Machine-learning estimates, not calculations

formula, theory, work per unit area to separate the interface into two free surfaces [J m⁻²]
NiAl(110)/TbHg(100) stack, ML-estimated r²SCAN+rVV10, 2.63